Surrogate-model predictions

Mg_Al-K_i in α-aluminum(III) oxide was studied in ML-estimated HSE06 hybrid DFT, where its pair binding energy (neutral defects, > 0 is attractive) equals 8 eV.
Within ML-HSE06 hybrid DFT, Hf_Si-Zr_Si in beta-trisilicon tetranitride is found to have a pair binding energy (Hf_Si (q = 0) + Zr_Si (q = 0) + h⁺ -> (Hf_Si–Zr_Si) (q = +1), > 0 is attractive) of 0.06 eV.
Within ML-HSE06 hybrid DFT, substitutional N on the O site adjacent to substitutional Cu on the Ce site in ceria (cerium(IV) oxide) is found to have a pair binding energy (Cu_Ce (q = -2) + N_O (q = -1) -> (Cu_Ce–N_O) (q = -3), > 0 is attractive) of 0.51 eV.
Interstitial Be next to interstitial F in monoclinic HfO2 (P21/c) was studied in surrogate HSE06 hybrid DFT, where its pair binding energy (Be_i (q = +2) + F_i (q = -1) -> (Be_i–F_i) (q = +1), > 0 is attractive) equals 0.99 eV.
F_Te-K_i in ZnTe (zinc telluride) was studied in ML-HSE06 hybrid DFT, where its pair binding energy (neutral defects, > 0 is attractive) equals 1.74 eV.
Within estimated HSE06 hybrid DFT, Te on P's site next to interstitial K in zinc-blende GaP (F-43m) is found to have a pair binding energy (Te_P (q = +1) + K_i (q = +1) -> (Te_P–K_i) (q = +2), > 0 is attractive) of -0.34 eV.
Within surrogate HSE06 hybrid DFT, substitutional Zr on the Zn site adjacent to substitutional B on the Zn site in zincite (zinc(II) oxide) is found to have a pair binding energy (B_Zn (q = +1) + Zr_Zn (q = +2) -> (B_Zn–Zr_Zn) (q = +3), > 0 is attractive) of -0.61 eV.
Within surrogate HSE06 hybrid DFT, N on C's site next to Te on Si's site in 4H-SiC (P63mc) is found to have a pair binding energy (N_C (q = +1) + Te_Si (q = +1) -> (N_C–Te_Si) (q = +2), > 0 is attractive) of -0.12 eV.
Within ML-predicted HSE06 hybrid DFT, Ca_i-Cu_i in cubic CaF2 (calcium difluoride) (Fm-3m, cubic) is found to have a pair binding energy (neutral defects, > 0 is attractive) of 2.36 eV.
Within estimated HSE06 hybrid DFT, Mg_Mo-Te_S in molybdenite (moly disulfide) (P63/mmc, hexagonal) is found to have a pair binding energy (Mg_Mo (q = -2) + Te_S (q = 0) -> (Mg_Mo–Te_S) (q = -2), > 0 is attractive) of 0.28 eV.
Within ML-estimated HSE06 hybrid DFT, Ca_Al-P_Al in rhombohedral lanthanum aluminium oxide is found to have a pair binding energy (Ca_Al (q = -1) + P_Al (q = +2) -> (Ca_Al–P_Al) (q = +1), > 0 is attractive) of 0.54 eV.
Within ML-predicted HSE06 hybrid DFT, N_S-Na_i in 2H-tungsten(IV) sulfide is found to have a pair binding energy (N_S (q = -1) + Na_i (q = +1) -> (N_S–Na_i) (q = 0), > 0 is attractive) of 0.77 eV.
Within surrogate HSE06 hybrid DFT, F on P's site next to interstitial Li in zinc-blende InP (F-43m) is found to have a pair binding energy (neutral defects, > 0 is attractive) of 0.52 eV.
Within estimated HSE06 hybrid DFT, Nb on B's site next to O on N's site in BN (F-43m) is found to have a pair binding energy (EF = Ev + Eg/2, > 0 is attractive) of 0.39 eV.
Cd_Ga-V_Ga in beta-gallium sesquioxide was studied in estimated HSE06 hybrid DFT, where its pair binding energy (Cd_Ga (q = 0) + V_Ga (q = +1) -> (Cd_Ga–V_Ga) (q = +1), > 0 is attractive) equals 0.96 eV.
Ga_Sn-Mg_Sn in tetragonal rutile tin(IV) oxide was studied in ML-estimated HSE06 hybrid DFT, where its pair binding energy (Ga_Sn (q = 0) + Mg_Sn (q = 0) -> (Ga_Sn–Mg_Sn) (q = 0), > 0 is attractive) equals 1.05 eV.